# Predictions of a model fitted to DFT for known or invented materials (not calculations)

[ML-r2SCAN meta-GGA] Na10SrSn12 (space group I-43m, #217) (remark: without LO-TO splitting): highest-frequency Γ mode without LO–TO splitting = 183 1/cm
[ML-r2SCAN+rVV10] C14H4N2O8Pb2 (space group C2/c, #15) (remark: without LO-TO splitting): highest-frequency Γ mode without LO–TO splitting = 3256 1/cm
[ML-r2SCAN+U] Bi25BO40 (space group P23, #195) (remark: without LO-TO splitting): highest-frequency Γ mode without LO–TO splitting = 846 1/cm
[ML-r2SCAN+rVV10] CdCuSn4Bi3As2 (space group P3m1) (remark: without LO-TO splitting): highest-frequency Γ mode without LO–TO splitting = 195 1/cm
[ML-r2SCAN meta-GGA] InAuF6 (space group R-3, #148) (remark: without LO-TO splitting): highest-frequency Γ mode without LO–TO splitting = 575 1/cm
[ML-r2SCAN+rVV10] C16H40CuN14 (space group I4/m) (remark: without LO-TO splitting): highest-frequency Γ mode without LO–TO splitting = 3523 1/cm
[ML-r2SCAN meta-GGA] GeSn (space group C2/m) (remark: without LO-TO splitting): highest-frequency Γ mode without LO–TO splitting = 252 1/cm
[ML-r2SCAN meta-GGA] Ba2Pt5Sn3O18 (space group P-6, #174) (remark: without LO-TO splitting): highest-frequency Γ mode without LO–TO splitting = 686 1/cm
[ML-r2SCAN meta-GGA] K4Rb4SiGeSe8 (space group C2221, #20) (remark: without LO-TO splitting): highest-frequency Γ mode without LO–TO splitting = 399 1/cm
[ML-r2SCAN+rVV10] Ba7H7KO6S (space group P-1, #2) (remark: without LO-TO splitting): highest-frequency Γ mode without LO–TO splitting = 2670 1/cm
[ML-HSE06 hybrid DFT] MnHo2O4 (space group Fd-3m, #227) (remark: without LO-TO splitting): highest-frequency Γ mode without LO–TO splitting = 586 1/cm
[ML-r2SCAN+rVV10] GeSbSe2F6 (space group P422, #89) (remark: without LO-TO splitting): highest-frequency Γ mode without LO–TO splitting = 677 1/cm
[ML-r2SCAN meta-GGA] sodium trioxovanadate(V) (NaVO3) (space group R-3, #148) (remark: without LO-TO splitting): highest-frequency Γ mode without LO–TO splitting = 814 1/cm
[ML-HSE06+D3] IrGe (space group F-43m) (remark: without LO-TO splitting): highest-frequency Γ mode without LO–TO splitting = 238 1/cm
[ML-r2SCAN meta-GGA] C14H8N2O8 (space group P-1) (remark: without LO-TO splitting): highest-frequency Γ mode without LO–TO splitting = 3292 1/cm
[ML-r2SCAN meta-GGA] Ti9V4S (space group Cmcm) (remark: without LO-TO splitting): highest-frequency Γ mode without LO–TO splitting = 357 1/cm